{"formula": "glassy Te-Si-Se-Ge (38 at.% Si, 10 at.% Se and 8 at.% Ge, balance Te)", "xc": "ML-r2SCAN+rVV10", "remark": "a learned potential made the glass", "mean coordination": 2.9}
{"formula": "amorphous As22Ge7Te46Se25", "xc": "ML-r2SCAN+rVV10", "remark": "a learned potential made the glass", "mean coordination": 2.4}
{"formula": "glassy Ge-As-S-Se (32 at.% As, 19 at.% S and 14 at.% Se, balance Ge)", "xc": "ML-r2SCAN+rVV10", "remark": "a learned potential made the glass", "mean coordination": 3.0}
{"formula": "melt-quenched amorphous Ni-Fe-B (20 at.% Fe and 15 at.% B, balance Ni)", "xc": "ML-r2SCAN", "remark": "a learned potential made the glass", "mean coordination": 12.1}
{"formula": "melt-quenched amorphous Fe-Co-Nb-Si (27 at.% Co, 22 at.% Nb and 18 at.% Si, balance Fe)", "xc": "ML-r2SCAN", "remark": "a learned potential made the glass", "mean coordination": 12.4}
{"formula": "amorphous Sb28Ge14Se58", "xc": "ML-r2SCAN+rVV10", "remark": "a learned potential made the glass", "mean coordination": 2.6}
{"formula": "glassy Se-H-Ge (33 at.% H and 17 at.% Ge, balance Se)", "xc": "ML-r2SCAN+rVV10", "remark": "a learned potential made the glass", "mean coordination": 2.9}
{"formula": "amorphous W45Si5As50", "xc": "ML-r2SCAN+rVV10", "remark": "a learned potential made the glass", "mean coordination": 8.4}
{"formula": "glassy Se-Ba (44 at.% Ba, balance Se)", "xc": "ML-r2SCAN+rVV10", "remark": "a learned potential made the glass", "mean coordination": 4.9}
{"formula": "melt-quenched amorphous W-Fe-P (33 at.% Fe and 19 at.% P, balance W)", "xc": "ML-r2SCAN", "remark": "a learned potential made the glass", "mean coordination": 12.1}
{"formula": "amorphous C57B43 at 2.501 g/cm³", "xc": "ML-r2SCAN+rVV10", "remark": "a learned potential made the glass; the potential biases the coordination", "mean coordination": 3.8}
{"formula": "amorphous Fe59Co20Ta15Ca6", "xc": "ML-r2SCAN", "remark": "a learned potential made the glass", "mean coordination": 12.5}
{"formula": "glassy As-Te-S (35 at.% Te and 18 at.% S, balance As)", "xc": "ML-r2SCAN+rVV10", "remark": "a learned potential made the glass", "mean coordination": 2.5}
{"formula": "amorphous Ge19S58Se23", "xc": "ML-r2SCAN+rVV10", "remark": "a learned potential made the glass", "mean coordination": 2.4}
{"formula": "glassy Te-Ge-Se (23 at.% Ge and 8 at.% Se, balance Te)", "xc": "ML-r2SCAN+rVV10", "remark": "a learned potential made the glass", "mean coordination": 2.5}
{"formula": "glassy Si0.806C0.043N0.151:H (7 at.% H, ρ = 2.494 g/cm³)", "xc": "ML-r2SCAN+rVV10", "remark": "a learned potential made the glass; the potential biases the coordination", "mean coordination": 3.8}